Approximate values: calculated results with some random noise added.

When a bilayer with PbBi2Te4 on top of MoTe2 (remark: unreliable, as it has next to no gap; this method failed a lab check: barrier for holes) is treated with approximate r²SCAN+rVV10 with HSE06 band edges, the valence band offset ΔE_v (positive if lower in PbBi2Te4) is about 0.57 eV.
Approximate HSE06 with spin–orbit coupling puts the conduction band offset ΔE_c (positive if lower in In0.125Al0.875As) for In0.125Al0.875As/In0.4375Ga0.5625P on GaAs(001) at -0.2 eV.
When the Ta–vacancy pair moving on the Ru sublattice in ruthenium is treated with approximate r2SCAN meta-GGA, the formation energy ΔE_f per vacancy is 3.11 eV.
In the case of the amorphous Ti0.50(Si,Ge)0.50 contact to Si0.5Ge0.5 with In replacing Ge in the film (wide sample 4, site 11, neighbouring atoms 4 Ti, 2 Ge and 1 Si), the change in electron Schottky barrier height from approximate r²SCAN (VASP, relaxed, k points: 3, spin orbit: False) is about 0.03 eV.
For Ge incorporated on Al or Ga sites at the Al0.25Ga0.75N/GaN(0001) heterojunction interface (2.85 × 10¹⁴ atoms per square centimeter), the interface segregation energy with respect to a bulk-like site in Al0.25Ga0.75N expected from approximate r2SCAN meta-GGA is about -0.01 eV.
